Neural-network predictions for known or invented materials (not calculations)

According to ML-r²SCAN, La2Ta2O7Cl2 in C2/m (at 300 K) has a lattice contribution to thermal conductivity in the isotopically pure limit of 6.2 W/(m K).
At the ML-r²SCAN level, cubic KPtF₃ in Pm-3m, cubic shows a valence-band hole effective mass of 1.15 m₀.
At the ML-r2SCAN+rVV10 level, orthorhombic Sr₃InPS₇ in Pnma, orthorhombic shows a G of 19.7 GPa.
According to ML-r2SCAN+rVV10 with HSE06 band edges, a scandium trialuminide (111) coating on zirconia (−111) (baddeleyite structure) has an electron barrier height of 1.15 eV.
According to ML-r²SCAN, Sr3Ca2Ta2O10 in P-1 has a static dielectric constant ε0 of 27.3.
According to ML-RPBE, the orthorhombic ScCo (010) surface in Cmcm, orthorhombic has a CO adsorption energy (RPBE) of -1.85 eV.
At the ML-r2SCAN and HSE06 level, monoclinic SrMgIrO₅ in C2/c, monoclinic shows an electronic contribution to the dielectric constant of 5.95.
According to ML-HSE06 + SOC, the interface of silicon with GaAs₀.₈₇₅P₀.₁₂₅ on Si₀.₂₅Sn₀.₇₅(001) (remark: this method failed a lab check) has an Ec(GaAs₀.₈₇₅P₀.₁₂₅) - Ec(Si) of 0.48 eV.
According to ML-r²SCAN, monoclinic Na₄P₂S₆ in C2/m, monoclinic (T = 300 K) has a lattice contribution to thermal conductivity in the isotopically pure limit of 1.41 W/(m K).
According to ML-r²SCAN, a-IGZO (Ga:In:Zn = 63:34:3) (remark: a learned potential made the glass) has a DC dielectric constant of 13.1.
According to an ML model of a learned potential, amorphous Al49Si34Y17 oxide has a density of 3.08 g/cc.
At the ML model of a learned potential level, a-SiTiLaON (25.1 at.% Si, 8.5 at.% Ti, 3.3 at.% La, 44.8 at.% O and 18.3 at.% N) shows a density of 3.25 g/cc.